ML-r2SCAN meta-GGA gives Fe4 Pt7 (space group P-4c2) a lead of parallel spins over the best other order of 13 meV per magnetic atom.